1. MgAl2GeAs4 in I-42m, (103) surface: ML-r²SCAN+rVV10 surface energy 0.97 J/m²
2. HfAuSn in F4̄3m: ML-r2SCAN bulk modulus 119 GPa
3. LaSiTaO6 in Pmn21: ML-r2SCAN static dielectric constant 23.0
4. Sr₂PtO₄ in Cmce, at 300 K: ML-r2SCAN isotopically pure lattice thermal conductivity 4.5 W/(m K)